Read every value below as a machine-learned estimate of what the stated method would give, not as a calculation or measurement. Some random noise has been added.

With ML-estimated HSE06 hybrid DFT, the pair stabilization energy (energy saved by combining two neutral defects into a neutral complex) for a complex of an adsorbed Mo atom and an added Zn atom on top of the layer at nearest-neighbour separation in monolayer MoTe2 is 0.71 eV.
Method: ML-estimated HSE06 hybrid DFT; property: pair binding energy (energy cost of separating the pair) for neutral defects; structure: the (Hf_i–Hf_i) defect complex in 2H-aluminum nitride; value: 0.0 eV.
We report the ML-estimated HSE06 hybrid DFT binding energy Eb (positive = bound) for neutral pair from neutral constituents for a vacancy of Si next to Fe on Si's site in α-quartz SiO2 (P3221) as 2.5 eV.
Our ML-estimated HSE06 hybrid DFT estimate of the binding energy (positive if they attract) (between neutral defects) for the Bi$_{Be}$-O$_{i}$ complex in bromellite (beryllium monoxide) is 4.34 eV.
